Estimates for ideal, clean interfaces

P42/mnm RuO2(101) on Imm2 Cu2GeTe3(010) / surrogate r2SCAN+rVV10 / ideal work of separation: 0.69 J/m²
cesium bromide (110) covered by magnesium phosphide (110) / surrogate r2SCAN+rVV10 / ideal work of separation: 0.53 J/m²